Surrogate-model predictions

## ZrO2, Si interstitial carrying total charge +2, tetragonal
ML-estimated HSE06 results
migration barrier: 1.73 eV

## low quartz (SiO2), complex of a single Li interstitial and As on the Si sublattice at nearest-neighbour separation
estimated HSE06 results
binding energy for As_Si(-1) + Li_i(+1) → As_Si–Li_i(0): 1.79 eV